Estimates, from a fitted model

For each compound: ML-estimated atomic volume [Å³/atom]; ML-estimated coefficient of thermal conductivity [W/(m K)]; ML-estimated Debye temperature [K]
Ho5Co4Ge14, 17.62 13 316
Lu₄Br₆O, 26.5 0.9 166
sodium zinc iron telluride Na₁₈Zn₃FeTe₁₃, 29.9 1.1 180
Na₀.₄₇Bi₀.₄₇Ba₀.₀₆Ti₀.₉₅V₀.₀₅O₃, 12.04 1.6 426
PrAs2N2 [I4/mmm], 16.78 4.9 334
H5ZnClN, 11.70 1.5 281
CdH5I2C4O3Cl, 16.49 1.1 172
CoH₂C₆SO₄ [C2/c, no. 15], 13.88 3.2 273
CsH₂OsC₂O₄F₃, 14.69 1.3 188
CuH₃O₅Sb, 9.81 3.3 399
HoCdCo₄ intermetallic, 14.84 17 295
C6FeK2NiO6, 15.90 2.6 362
Ba5Sm4AlPS15, 25.7 0.8 256
Si₂FeH₅, 10.29 4.8 452
sodium lithium germanide NaLi₂Ge₁₇, 21.2 11 306
cesium mercury palladium fluoride Cs₂HgPdF₆, 18.77 1.2 205
Li2ZnS2H4O10, 9.57 1.3 437
zinc samarium selenide Zn₂Sm₂Se₅, 24.4 1.0 239
erbium dysprosium iodide Er₀.₀₃Dy₀.₉₇I₃, 42.3 0.73 118
cerium scandium silicide Ce₂Sc₂Si, 26.7 2.7 242
Sr₂AsI, 35.7 1.7 203
strontium silver tantalum oxide Sr₃Ag₆Ta₂O₁₁, 15.35 1.2 258
lanthanum ruthenium arsenide La₄Ru₅As₆ [Cmc2₁, no. 36], 20.3 5.9 302
Nd₃Si₃Br₂, 24.9 4.9 275